Machine-learning estimates, not calculations

crystal, system, method, rate-limiting migration barrier [eV]
SiC, "interstitially diffusing Mn in charge state -1, 4H", surrogate r2SCAN, 2.44